Machine-learning estimates, not calculations

At the ML-HSE06 level, the 1NN complex of F at a site normally held by N with Hf at a site normally held by Ga in wurtzite GaN (remark: shallow levels aren't counted) shows a transition level above valence band (+3/+1) of 1.89 eV.

According to surrogate HSE06, a single N interstitial with K at an interstitial site as its nearest neighbour in monoclinic HfO2 (space group P21/c) (remark: shallow levels aren't counted) has a transition level below conduction band (+3/+2) of 3.9 eV.

At the ML-r2SCAN level, interstitial Pt with charge 0 in ZrO2 (tetragonal) shows a migration barrier of 1.44 eV.

According to surrogate HSE06, Se on Si's site next to interstitial F in silicon (remark: shallow levels aren't counted) has a +1/0 charge-state transition energy above the VBM of 1.11 eV.

At the ML-estimated HSE06 level, a vacancy of Si next to interstitial H in α-quartz SiO2 (space group P3221) shows a neutral binding energy of 4.84 eV.

According to ML-HSE06, the nearest-neighbour configuration of the I_O substitutional defect and the La-on-Al substitution in α-Al2O3 (remark: shallow levels aren't counted) has a +4/+3 level relative to the VBM of 0.19 eV.

At the estimated HSE06 level, one Ga atom in place of a host As atom as a nearest neighbour of an extra K atom between lattice sites in zinc-blende GaAs (space group F-43m) shows a fixed-charge binding energy for Ga_As(-2) + K_i(+1) → Ga_As–K_i(-1) of 0.85 eV.

According to surrogate HSE06, magnesium in place of one boron atom next to a vacancy on the boron site in BN (space group F-43m) (remark: shallow levels aren't counted) has a E(+1/0) − E_VBM of 0.36 eV.

According to ML-predicted r2SCAN, Mn migration by the interstitial mechanism in HfZrO4 (space group Pc) (ordered ferroelectric, charge +3) has an activation energy for migration of 2.21 eV.

At the ML-predicted r2SCAN level, the -3 state of substitutional B on the Sc sublattice diffusing with a Sc vacancy in Sc2O3 (bixbyite) shows a migration barrier of 2.11 eV.

At the surrogate HSE06 level, Cl(O) diffusing via V(O), q = +1 in La2O3 (space group P-3m1) (hexagonal) shows a hopping barrier for long-range diffusion of 2.63 eV.

According to ML-predicted HSE06, the Ga_Y-V_O pair in bixbyite Y2O3 (remark: shallow levels aren't counted) has a E(+2/+1) − E_VBM of 3.39 eV.

According to ML-r2SCAN, interstitially diffusing Mo in the 0 charge state in InGaAs2 (space group P-4m2) (ordered zinc-blende) has a migration energy of 0.76 eV.

At the ML-predicted HSE06 level, the W_Ga-Cl_i pair in β-Ga2O3 (space group C2/m) shows a binding energy of the complex formed via W_Ga(+3) + Cl_i(+1) → W_Ga–Cl_i(+4) of -0.98 eV.

According to ML-predicted HSE06, the Ni interstitial and the O-on-As substitution side by side in zinc-blende AlAs (remark: shallow levels aren't counted) has a (+1/-1) level measured from the valence band maximum of 1.32 eV.

According to ML-HSE06, Au on Si's site next to Sn on C's site in 4H-SiC has a pair binding energy at total charge -1 of 1.54 eV.

According to ML-predicted HSE06, the As_N substitutional defect immediately neighbouring one C atom in place of a host N atom in wurtzite AlN has an energy lowering upon pairing, As_N(+2) + C_N(+1) → As_N–C_N(+3) of 1.74 eV.

At the ML-HSE06 level, the nearest-neighbour pair of As on the Ga sublattice and one H atom in an interstitial position in zinc-blende GaP (space group F-43m) shows an energy released by the reaction As_Ga(0) + H_i(+1) → As_Ga–H_i(+1) of 1.42 eV.

At the ML-predicted HSE06 level, a nearest-neighbor pair of an extra, interstitial Co atom and substitutional Ge on the C sublattice in C (space group Fd-3m) shows a binding energy with the Fermi level at mid-gap of -0.19 eV.

According to estimated HSE06, a complex of a Fe interstitial and a Mn interstitial in β-Si3N4 (space group P63/m) has an energy gain upon Fe_i(0) + Mn_i(-1) → Fe_i–Mn_i(-1) of 1 eV.

According to estimated HSE06, the interstitial Br atom [-1] in fluorite CaF2 has a long-range migration barrier of 1.32 eV.

According to ML-HSE06, a complex of a Mo atom occupying an In site and Sb substituting for In in bixbyite In2O3 (space group Ia-3) has a complex binding energy for total charge +3 of -0.61 eV.

At the ML-estimated HSE06 level, the first-neighbour pair formed by the La_Hf substitutional defect and a single Fe atom replacing Si in hafnon, HfSiO4 shows a charge-neutral pair binding energy of 1.29 eV.

According to ML-predicted HSE06, Na on B's site next to interstitial Li in zinc-blende BAs (remark: shallow levels aren't counted) has a ε(0/-1) − E_V of 0.57 eV.